None of the values below was calculated or measured; each is a machine-learned estimate of what the named method would yield. Some random noise has been added.

For interstitial Ag at the boundary between SiGe(100) and a film of ReSi (remark: an idealized interface), we find the ML-predicted r2SCAN dopant segregation energy (positive if the dopant prefers the semiconductor interior to every interface site) to be -2.15 eV.
Within ML-predicted r2SCAN, the bulk-to-interface segregation energy for a single Sc interstitial at the plane of contact between Nb3Pt and Si(100) (remark: an idealized interface) comes to -2.7 eV.
The ML-predicted r2SCAN data give the segregation energy (dopant energy at the best interface site minus that inside the semiconductor) for the Sc_i defect placed at the Zr3Si2-on-Ge(110) interface (remark: an idealized interface) as -2.5 eV.
With the ML-predicted r2SCAN functional, the best-site segregation energy for the Te_Si substitutional defect placed at the Hf-on-Si(110) interface (remark: an idealized interface) works out to -2.73 eV.
In the ML-predicted r2SCAN description of an extra F atom between lattice sites at the Si(110) face beneath a layer of SrGe (remark: an idealized interface), the segregation energy (energy change on moving the dopant from inside the semiconductor to its most stable interface site) is -3.63 eV.
For Mo at an interstitial site placed at the ErLaO3-on-Si(100) interface (remark: an idealized interface; a learned potential made the glass), the solute segregation energy (energy with the dopant at its preferred interface site less that with it in the semiconductor) at the ML-predicted r2SCAN level of theory is -4.0 eV.
For the W interstitial at an interface site in the PdGe/Ge(100) stack (remark: an idealized interface), the energy of segregation (dopant at the optimal interface site minus dopant in the semiconductor) at the ML-predicted r2SCAN level of theory is about -2.7 eV.
ML-predicted r2SCAN predicts the solute segregation energy (energy with the dopant at its preferred interface site less that with it in the semiconductor) for Cr at an interstitial site at the interface of Ti5Ge3 on Ge(100) (remark: an idealized interface) to be about -2.8 eV.
The value we adopt for the ML-predicted r2SCAN energy of segregation (dopant at the optimal interface site minus dopant in the semiconductor) of Hf3Si2 on Ge(111) with one Cl atom in an interstitial position at the interface (remark: an idealized interface) is -3.9 eV.
Our ML-predicted r2SCAN estimate of the segregation energy (best interface site versus semiconductor bulk, negative values favour pile-up) for P occupying one Ge site at the Ge(100) face beneath a layer of YSi (remark: an idealized interface) is about -2.0 eV.
System: the Cu_i defect sitting between the Hf5Ge3 film and the Si(110) surface (remark: an idealized interface); functional: ML-predicted r2SCAN; segregation energy (final minus initial energy as the dopant leaves the semiconductor interior for the best interface site): about -1.6 eV.
[ML-predicted r2SCAN] The interfacial dopant segregation energy for As occupying one Si site at the interface that Si(100) forms with TaGe2 (remark: an idealized interface) is about -0.21 eV.
